| compound | functional | remark | Schottky barrier height for electrons [eV] |
|---|---|---|---|
| hexagonal Nb₅N₆(0001)/hexagonal BeO(0001)A interface | ML-r²SCAN+rVV10 with HSE06 band edges | this method failed a lab check | 4.53 |
| tetragonal CoPt(001)/tetragonal K₂HgO₂(001) interface | ML-r²SCAN+rVV10 with HSE06 band edges | this method failed a lab check | 2.57 |